Estimates only: a machine-learned model predicted what each named method would give, and no value below is a calculation or measurement. Some random noise has been added.

The ML-predicted DFT (r2SCAN) data give the minimum segregation energy (interface minus semiconductor interior, at the most favourable site) for interstitial Cr sitting between the ZrAg film and the Si(001) surface (remark: an idealized interface) as about -2.92 eV.
The ML-predicted DFT (r2SCAN) data give the relaxed adhesion energy (work per area to split the interface, minimized over which surface keeps the impurity) for Sb(0001) bonded to Pd2Si(11-21) (Fe2P structure) with B at a dose of 2.8e14 cm^-2 in between (remark: not checked against measurements) as 0.9 J m-2.
The ML-predicted DFT (r2SCAN) number for the interfacial work of separation of a layer of Ba(110) on a substrate of Ta2C(01-11) (anti-CdI2 structure) with 7.9 Al atoms per square nanometre sandwiched between them (remark: not checked against measurements) is 2.0 J m-2.
In the ML-predicted DFT (r2SCAN) description of the Zn interstitial at the interface of TiB on Si(110) (remark: an idealized interface), the segregation energy (minimum dopant energy over interface sites minus its energy within the semiconductor) is -1.8 eV.
Note that the ML-predicted hybrid DFT (HSE06) binding energy (positive if they attract) (between neutral defects) for the (Nb_i–V_O) defect complex in α-quartz GeO2 (P3121) is 2.88 eV.
Note that the ML-predicted DFT (r2SCAN) segregation energy (minimum dopant energy over interface sites minus its energy within the semiconductor) for an extra Mo atom between lattice sites in the interfacial region of HfSi/Ge(110) (remark: an idealized interface) is -3.1 eV.
If ML-predicted hybrid DFT (HSE06) is used for a vacancy of Be next to interstitial O in wurtzite BeO (P63mc), the resulting E_bind (neutral pair from neutral constituents, positive = bound) is about 4.5 eV.
For a layer of Ta(110) on a substrate of YTaO4(010) (M′-fergusonite structure) with 6.5e14 atoms/cm² of H sandwiched between them (remark: this method failed a lab check: a work of adhesion's change between two substrates), the work of separation (relaxed separated slabs minus the joined interface, per unit area, with the impurity on its preferred side) at the ML-predicted r²SCAN+rVV10 level of theory is 1.1 J m-2.
At the ML-predicted hybrid DFT (HSE06) level, the pair dissociation energy (energy needed to split the neutral pair into isolated neutral defects) for the nearest-neighbour pair of an adsorbed W atom and a single Sn atom replacing W in 1L-WS2 is about 5.6 eV.
[ML-predicted DFT (r2SCAN)] The interface segregation energy (referenced to the dopant inside the semiconductor, negative if the best interface site attracts it) for Bi on a host lattice site placed at the Os (hcp)-on-Si(001) interface (remark: an idealized interface) is -1.04 eV.
Using ML-predicted hybrid DFT (HSE06), we find that the association energy (neutral defects, energy released on pairing) for Ag on Al's site next to interstitial Ag in rhombohedral LaAlO3 (R-3c) is 4.9 eV.
